Values estimated by a neural network for materials that may not exist.

With ML-r2SCAN+rVV10, we obtain for amorphous Ta54Bi29Pb17 oxide (remark: a learned potential made the glass) a density of 8.19 g/cm³.
Calculations on monoclinic H$_3$O$_5$Sc$_2$ (space group No. 8) with ML-r2SCAN+D4 yield a shear modulus of 43.0 GPa.
With ML-r2SCAN+rVV10, we obtain for tetragonal GeS$_2$Tl (101) (space group No. 113) an ionization energy of 5.17 eV.
With ML-r2SCAN+rVV10, we obtain for a-Al$_{24.1}$Y$_{17.5}$O$_{50.2}$N$_{8.2}$ (remark: a learned potential made the glass) a density of 4.08 g/cm³.
Calculations on orthorhombic Pd$_2$RhSc$_2$Sn$_3$Y (space group No. 38) with ML-DFT (r2SCAN) yield a plasma frequency of 3.15 eV.
Calculations on rhombohedral Fe$_2$Nb$_2$PdRuScY (space group No. 146) with ML-DFT (r2SCAN) yield a formation energy of -0.20 eV per atom.
Calculations on a-Te-In-Sb (21 at.% In and 13 at.% Sb, balance Te) with ML-r2SCAN+rVV10 (remark: a learned potential made the glass) yield a formation energy of -0.15 eV/atom.
Calculations on Ga$_2$AsP(001) contacted by Hf$_2$Pd with ML-r2SCAN with HSE06 band edges (remark: this method failed a lab check) yield an electron barrier of 0.88 eV.